{"compound": "magnesium tantalum nitride (Mg2TaN3)", "space_group": "Cmc2_1", "system": "N self-interstitial", "method": "ML-HSE06", "remark": "further charges may be stable", "(1−/0) thermodynamic transition level above the valence band edge [eV]": 2.51}
{"compound": "Ti", "space_group": "P6/mmm", "system": "isolated Si impurity", "method": "ML-r2SCAN", "solution energy referenced to the solute's elemental chemical potential [eV]": -1.32}